Machine-learning estimates, not calculations

estimated DFT-HSE06 run on InGaZnO4 (P2/m), Ca on Zn's site next to Ga on Zn's site, an ordered alloy finished: Eb (isolated defects minus complex) for Ca(Zn)× + Ga(Zn)• ⇌ (Ca(Zn)–Ga(Zn))• = 0.06 eV
surrogate DFT-HSE06 run on monoclinic ZrO2, In substituting for Zr adjacent to a Na interstitial finished: Eb (isolated defects minus complex) for Fermi level in the middle of the gap = 0.47 eV
estimated DFT-HSE06 run on beta-Ga2O3 (C2/m), I on O's site next to interstitial Cl finished: Eb (isolated defects minus complex) for neutral pair from neutral constituents = 1.29 eV
ML-estimated DFT-HSE06 run on GaN, Zr substituting for Ga adjacent to a Cu interstitial finished: Eb (isolated defects minus complex) for Zr(Ga)• + Cu(i)•• ⇌ (Zr(Ga)–Cu(i))••• = -0.81 eV
ML-DFT-HSE06 run on zinc-blende Si0.5Ge0.5, Ru substituting for Ge adjacent to an O interstitial, ordered alloy phase finished: Eb (isolated defects minus complex) for Ru(Ge)•• + O(i)× ⇌ (Ru(Ge)–O(i))•• = 0.39 eV
ML-predicted DFT-HSE06 run on 4H-SiC (P63mc), Lu on Si's site next to interstitial Be finished: Eb (isolated defects minus complex) for neutral pair from neutral constituents = 2.24 eV
surrogate DFT-HSE06 run on 2H-WSe2 (P63/mmc), P substituting for W adjacent to a K interstitial finished: Eb (isolated defects minus complex) for P(W)′ + K(i)• ⇌ (P(W)–K(i))× = 0.66 eV
ML-estimated DFT-HSE06 run on Si, C interstitial adjacent to a Cu interstitial finished: Eb (isolated defects minus complex) for C(i)′ + Cu(i)• ⇌ (C(i)–Cu(i))× = 1.38 eV
ML-estimated DFT-HSE06 run on ZnO, Si substituting for Zn adjacent to a K interstitial finished: Eb (isolated defects minus complex) for Fermi level at the valence band maximum = -1.01 eV
surrogate DFT-HSE06 run on ordered Hf0.5Zr0.5O2 (Pc), Sb substituting for Hf adjacent to Zn substituting for Zr, ordered alloy phase finished: Eb (isolated defects minus complex) for Sb(Hf)• + Zn(Zr)× ⇌ (Sb(Hf)–Zn(Zr))• = 0.35 eV
ML-estimated DFT-HSE06 run on MgO (Fm-3m), Sb on Mg's site next to interstitial Cu finished: Eb (isolated defects minus complex) for Fermi level in the middle of the gap = -0.03 eV
ML-estimated DFT-HSE06 run on cubic Y2O3, N substituting for O adjacent to a N interstitial finished: Eb (isolated defects minus complex) for N(O)′ + N(i)′′′ ⇌ (N(O)–N(i))′′′′ = -0.76 eV
ML-estimated DFT-HSE06 run on GaAs, Ca substituting for Ga adjacent to P substituting for As finished: Eb (isolated defects minus complex) for neutral pair from neutral constituents = 0.18 eV
surrogate DFT-HSE06 run on m-HfO2, Ba substituting for Hf adjacent to a C interstitial finished: Eb (isolated defects minus complex) for Fermi level at the host's own trapped hole's level = 0.07 eV
ML-DFT-HSE06 run on rhombohedral LaAlO3 (R-3c), F on O's site next to P on La's site finished: Eb (isolated defects minus complex) for F(O)• + P(La)× ⇌ (F(O)–P(La))• = 0.37 eV
ML-predicted DFT-HSE06 run on alpha-CaF2, C substituting for Ca adjacent to Lu substituting for Ca finished: Eb (isolated defects minus complex) for neutral pair from neutral constituents = 2.69 eV